Machine-learning estimates:

Calculations on V2ON (P63/mmc) with ML-DFT (PBEsol) yield a G-modulus of 177 GPa.

Calculations on LiAg3 (I4/mmm) with ML-DFT (PBEsol) yield a G-modulus of 26.5 GPa.

Calculations on HgNAs (R3m) with ML-r²SCAN+D4 yield a G-modulus of 10.9 GPa.

With ML-r²SCAN+U, we obtain for Ni3Al6TeO15 (R3c) a G-modulus of 120 GPa.

With ML-DFT (r2SCAN), we obtain for YTa3BeReWC (P1) a G-modulus of 101 GPa.

Calculations on Li3Mn3Sn2 (Pn-3m) with ML-DFT (r2SCAN) yield a G-modulus of 35.9 GPa.

With ML-DFT (r2SCAN), we obtain for Ta5Ga3 (Cmmm) a G-modulus of 84 GPa.

Calculations on Pd3InBi2 (Cmcm) with ML-DFT (r2SCAN) yield a G-modulus of 26.9 GPa.

Calculations on Y3PtAl3Ge2 (P-62m) with ML-DFT (r2SCAN) yield a G-modulus of 60 GPa.

Calculations on SrIrAl4Sb2 (P4/mmm) with ML-DFT (r2SCAN) yield a G-modulus of 32.6 GPa.

Calculations on Pt6CuIn (P4/mmm) with ML-DFT (r2SCAN) yield a G-modulus of 65 GPa.

Calculations on Sc11Mg9Ni4 (Cmmm) with ML-r²SCAN+rVV10 yield a G-modulus of 28.0 GPa.

Calculations on Y2MnNi3 (R-3m) with ML-DFT (r2SCAN) yield a G-modulus of 46.6 GPa.

Calculations on BaIn14TcO24 (P-1) with ML-DFT (r2SCAN) yield a G-modulus of 61 GPa.

Calculations on K2Nd2IrO7 (R-3c) with ML-DFT (r2SCAN) yield a G-modulus of 41.0 GPa.

With ML-r²SCAN+U, we obtain for CuSiO3 (P4/m) a G-modulus of 26.5 GPa.

Calculations on Sc2Hf5NbN8 (P4/mmm) with ML-DFT (r2SCAN) yield a G-modulus of 177 GPa.

With ML-DFT (r2SCAN), we obtain for Fe15WP64 (C2) a G-modulus of 125 GPa.

Calculations on Ni4Re2O11 (P321) with ML-r²SCAN+U+rVV10 yield a G-modulus of 30.3 GPa.

Calculations on Sc2Ta2Sb3AsRu2Pt2 (Pm) with ML-DFT (r2SCAN) yield a G-modulus of 64 GPa.

With ML-r²SCAN+rVV10, we obtain for Er5Bi3 (P63/mcm) a G-modulus of 37.7 GPa.

With ML-DFT (r2SCAN), we obtain for CoPt8Mo3O32 (P1) a G-modulus of 46.6 GPa.

With ML-DFT (r2SCAN), we obtain for Sc8IrZn2 (C2/m) a G-modulus of 34.1 GPa.

Calculations on C10H9NO3S (P-1) with ML-r²SCAN+rVV10 yield a G-modulus of 5.7 GPa.

Calculations on Ti4Sn2C3 (P-3m1) with ML-DFT (r2SCAN) yield a G-modulus of 87 GPa.

With ML-DFT (r2SCAN), we obtain for MoMn4C2 (Cmcm) a G-modulus of 92 GPa.

With ML-DFT (r2SCAN), we obtain for Mg3GePN5 (P-4) a G-modulus of 93 GPa.

With ML-DFT (r2SCAN), we obtain for Cr3GdBi2 (P-3m1) a G-modulus of 30.9 GPa.

With ML-DFT (r2SCAN), we obtain for Bi5Te3S3 (C2/m) a G-modulus of 9.7 GPa.

Calculations on Y2MnV3Si3MoC (Cm) with ML-DFT (PBEsol) yield a G-modulus of 85 GPa.

Calculations on Na3Al2InNi3F18 (P1) with ML-r²SCAN+U yield a G-modulus of 32.8 GPa.

Calculations on NbS2Br2 (P-1) with ML-r²SCAN+rVV10 yield a G-modulus of 15.9 GPa.